{"formula": "cubic LaPb3(100) covered by half-Heusler VFeSb(110)", "xc": "ML-r2SCAN+rVV10", "remark": "this method failed a lab check", "interface separation energy [J/m2]": 2.07}
{"formula": "emplectite BiCuS2(001) covered by rhombohedral Bi2Te3(0001)", "xc": "ML-r2SCAN+rVV10", "remark": "this method failed a lab check", "interface separation energy [J/m2]": 0.30}
{"formula": "tetragonal NaMgAs(001) covered by orthorhombic PbZrO3(001)", "xc": "ML-r2SCAN+rVV10", "remark": "this method failed a lab check", "interface separation energy [J/m2]": 1.23}
{"formula": "P63/mmc Ti(0001) on Fm-3m SrS(100)", "xc": "ML-r2SCAN+rVV10", "remark": "this method failed a lab check", "interface separation energy [J/m2]": 1.20}
{"formula": "hexagonal MoTe2(0001) covered by orthorhombic MoP2(111)", "xc": "ML-r2SCAN+rVV10", "remark": "this method failed a lab check", "interface separation energy [J/m2]": 0.56}
{"formula": "tetragonal ZrSiS(001) covered by monoclinic Ga4GeO8(001)", "xc": "ML-r2SCAN+rVV10", "remark": "this method failed a lab check", "interface separation energy [J/m2]": 0.63}
{"formula": "M'-GdTaO4(001) covered by rhombohedral Bi3Se4(0001)", "xc": "ML-r2SCAN+rVV10", "remark": "this method failed a lab check", "interface separation energy [J/m2]": 0.36}
{"formula": "Fm-3m NaF(100) on P63mc CdS(11-20)", "xc": "ML-r2SCAN+rVV10", "remark": "this method failed a lab check", "interface separation energy [J/m2]": 0.29}